| compound | symmetry | method | result |
|---|---|---|---|
| CuRbSe | P6_3/mmc, hexagonal | ML-r2SCAN+rVV10 | hole mass 0.46 m₀ |
| ScMn(CO3)2 | R-3 | ML-r2SCAN+U | ΔH_f -2.25 eV per atom |